Within ML-r2SCAN+rVV10, a film of trigonal AgScSe2(10-10) on trigonal HfS2(0001) is found to have an interface dipole potential step ΔV of 0.03 eV.